Estimated by a model fitted to DFT

| compound | method | remark | work of separation [J/m²] |
|---|---|---|---|
| Cmcm NiB(010) on P63/mmc Ti(10-10) | ML-r2SCAN+rVV10 | - | 4.2 |
| potassium chloride (110) [Fm-3m]/arsenic triselenide (010) [P2$_1$/c] | ML-r2SCAN+rVV10 | - | 0.26 |
| P4/mmm MnPd(110) on R3c BiFeO3(11-20) | ML-r2SCAN+rVV10 | this method failed a lab check: work of separation | 2.09 |
| gold(100) [Fm-3m]/ScRh$_3$(100) [Pm-3m] | ML-r2SCAN+rVV10 | - | 3.51 |
| tantalum hemicarbide (0001) [P-3m1]/palladium monogermanide (111) [Pnma] | ML-r2SCAN+rVV10 | - | 4.09 |
| P6222 TaGe2(0001) on P-6m2 LiPd(10-10) | ML-r2SCAN+rVV10 | - | 3.12 |
| potassium hexachlorostannate (110) [Fm-3m]/gadolinium scandate (001) [Pnma] | ML-r2SCAN+rVV10 | - | 1.15 |
| TbZn(110) [Pm-3m]/Hf$_3$Ge$_2$(100) [P4/mbm] | ML-r2SCAN+rVV10 | - | 2.69 |